| formula | space group | theory | predicted band gap [eV] |
|---|---|---|---|
| RhMgF6 | R-3 | ML-GW (G0W0 from r2SCAN) | 2.78 |